Estimated by a model fitted to DFT

formula; symmetry; case; functional; remark; result
diamond-cubic germanium; Fd-3m; Se–vacancy pair moving on the Ge sublattice, q=-2; surrogate DFT-HSE06; -; migration barrier 1.39 eV
monoclinic zirconium oxide; -; La–O complex (La_{Zr}–O_{Zr}); surrogate DFT-HSE06; -; Eb for (La_{Zr}–O_{Zr})^{2+} from La_{Zr}^{0} + O_{Zr}^{2+} (isolated defects minus complex) 1.22 eV
diamond (carbon); -; Be–F complex (Be_{C}–F_{i}); estimated DFT-HSE06; shallow levels aren't counted; (0/1-) CTL above the VBM 0.93 eV
4H-carborundum; -; N–S complex (N_{C}–S_{Si}); estimated DFT-HSE06; -; Eb for (N_{C}–S_{Si})^{2+} from N_{C}^{1+} + S_{Si}^{1+} (isolated defects minus complex) -0.06 eV
InGaZnO4 (indium gallium zinc oxide); P2/m; Ge–N complex (Ge_{In}–N_{i}), an ordered alloy; ML-predicted DFT-HSE06; -; Eb for (Ge_{In}–N_{i})^{2+} from Ge_{In}^{1+} + N_{i}^{1+} (isolated defects minus complex) -0.12 eV
monoclinic gallia; -; Cl–Nb complex (Cl_{O}–Nb_{Ga}); estimated DFT-HSE06; -; Eb for (Cl_{O}–Nb_{Ga})^{2+} from Cl_{O}^{1+} + Nb_{Ga}^{1+} (isolated defects minus complex) -0.61 eV
ordered Hf0.5Zr0.5O2; Pc; Cu–Mn complex (Cu_{i}–Mn_{i}), an ordered alloy; ML-estimated DFT-HSE06; -; Eb for (Cu_{i}–Mn_{i})^{1+} from Cu_{i}^{1+} + Mn_{i}^{0} (isolated defects minus complex) 0.44 eV
monoclinic HfO2; P21/c; Cu on Hf's site next to Zr on Hf's site; ML-DFT-HSE06; shallow levels aren't counted; (2-/3-) CTL below the CBM 2.58 eV
diamond cubic Si; Fd-3m; vacancy of Si next to interstitial Ni; ML-DFT-HSE06; -; Eb for EF at the VBM (isolated defects minus complex) 1.2 eV
rhombohedral lanthanum aluminum oxide; R-3c; Mo_{i} diffusion, q=+2; ML-estimated DFT-r2SCAN; -; migration barrier 1.7 eV
zinc-blende aluminium arsenide; F-43m; W–vacancy pair moving on the Al sublattice, q=-2; estimated DFT-HSE06; -; migration barrier 2.3 eV
h-boron nitride; -; B–Ga complex (B_{N}–Ga_{N}); surrogate DFT-HSE06; shallow levels aren't counted; (1-/2-) CTL above the VBM 4.73 eV
bixbyite Y2O3; -; As on Y's site next to Mn on Y's site; estimated DFT-HSE06; -; Eb for (As_{Y}–Mn_{Y})^{1+} from As_{Y}^{2+} + Mn_{Y}^{1-} (isolated defects minus complex) 1.02 eV
fluorite-type calcium difluoride; Fm-3m; Be_{i} diffusion, q=0; ML-estimated DFT-r2SCAN; -; migration barrier 1.04 eV
zinc-blende indium(III) phosphide; F-43m; Al–P complex (Al_{In}–P_{In}); ML-predicted DFT-HSE06; -; Eb for (Al_{In}–P_{In})^{2+} from Al_{In}^{0} + P_{In}^{2+} (isolated defects minus complex) -0.03 eV
tetragonal strontium titanium oxide; I4/mcm; Be–Sb complex (Be_{Ti}–Sb_{Sr}); ML-predicted DFT-HSE06; shallow levels aren't counted; (1-/3-) CTL above the VBM 3.31 eV